tetragonal CuAu(101)/orthorhombic perovskite YScO3(100) stack; ML-r2SCAN+rVV10 with HSE06 band edges (remark: this method failed a lab check); electron barrier: 3.07 eV
tetragonal Ta2Ni(110)/cubic IrP3(110) stack; ML-r2SCAN+rVV10 with HSE06 band edges (remark: this method failed a lab check); electron barrier: 1.03 eV
L12-ordered CuAu3(100)/rhombohedral Bi2Te2Se(0001) stack; ML-r2SCAN+rVV10 with HSE06 band edges (remark: this method failed a lab check); electron barrier: -0.73 eV
CuAu-I-type MnPt(110)/cubic BeSe(110) stack, fit 2; ML-r2SCAN+rVV10 with HSE06 band edges (remark: this method failed a lab check); electron barrier: 1.70 eV